{"formula": "amorphous Si80Sc15Nb5 oxynitride with 27% N", "xc": "ML-r²SCAN", "remark": "a learned potential made the glass", "predicted gap with tail states [eV]": 2.74}
{"formula": "LiScZnGa8Te", "sg": "P1", "case": "(010)-oriented surface", "xc": "ML-RPBE", "adsorption energy of CO by RPBE [eV]": -0.40}
{"formula": "Ca5Ge2N6", "sg": "C2/c", "xc": "ML-r²SCAN", "electronic permittivity by r2SCAN": 5.09}
{"formula": "ZnSiN2(010) with a Mo(110) overlayer", "xc": "ML-r2SCAN+rVV10 with HSE06 band edges", "remark": "this method failed a lab check", "electron barrier [eV]": 2.07}
{"formula": "manganese iridium selenide MnIrSe", "sg": "F-43m", "xc": "ML-r²SCAN", "remark": "without LO-TO splitting", "top optical phonon [cm⁻¹]": 212}
{"formula": "Ta4Mn2TePb2O17", "sg": "R3", "xc": "ML-r²SCAN", "predicted band gap [eV]": 1.73}
{"formula": "silver bismuth platinum selenide Ag18Bi5PtSe18", "sg": "P1", "xc": "ML-r2SCAN+rVV10", "predicted band gap [eV]": 0.00}
{"formula": "Fr3Na6Si4Sb3S22", "sg": "P-1", "case": "(100) surface", "xc": "ML-r2SCAN+rVV10", "ionization potential [eV]": 5.11}
{"formula": "Ba3In2SnP4O18", "sg": "P21/c", "xc": "ML-r²SCAN", "predicted band gap [eV]": 4.33}
{"formula": "amorphous Ge22Si58Se20", "xc": "an ML model of a learned potential", "density [g/cm³]": 3.87}
{"formula": "CuIn2SnO6", "sg": "R3", "case": "Cu migration by the interstitial mechanism, charge: 2, path: the easiest", "xc": "ML-HSE06 on a learned potential's paths", "migration barrier [eV]": 0.82}
{"formula": "amorphous 26.1P2O5-23.1Al2O3-44.8SiO2-6TiO2 (mol%)", "xc": "ML-r2SCAN+rVV10", "remark": "a learned potential made the glass", "Young's modulus [GPa]": 67}
{"formula": "CrPt8Cu2", "sg": "C2/m", "xc": "ML-r²SCAN", "plasma frequency [eV]": 2.77}
{"formula": "TiRhBi intermetallic", "sg": "Pnma", "case": "(101)-oriented surface", "xc": "ML-r²SCAN", "surface energy [J/m²]": 0.90}
{"formula": "In2SbSe2", "sg": "C2/m", "xc": "ML-r²SCAN", "electronic permittivity": 9.9}
{"formula": "yttrium iron scandium oxide YFeSc2O6", "sg": "P21", "case": "Sc vacancy migration, ion charge: 2, path: the easiest", "xc": "ML-r2SCAN+U on a learned potential's paths", "migration barrier [eV]": 2.28}